These calculated values have been blurred a little, so none is exact.

Approximate HSE06 hybrid DFT | the Hᵢ–C(P) center in cubic indium(III) phosphide (F4̄3m) | binding energy (positive if they attract) (between neutral defects) | about 2.2 eV
The approximate HSE06 hybrid DFT number for the transition level above valence band (+2/+1) of the S(C)–S(C) center in diamond (carbon) is about 2.91 eV.
Modelling the S(As)–Be(Ga) center in CuAu-I ordered InGaAs₂ (P4̄m2, alloy in an ordered configuration) with approximate r2SCAN meta-GGA, one finds that the lowest energy found relative to the nearest pair (charge 0, 4.84 Å apart) is 0.1 eV.
If approximate r2SCAN meta-GGA is used for N_Ge or N_Si at the Si₀.₅Ge₀.₅/Si(001) interface (sheet concentration of 1.69×10¹⁴ atoms/cm²) (remark: another sort of site lies lower; the alloy is an ordered stand-in), the resulting segregation energy (from the interior of Si) is -0.07 eV.
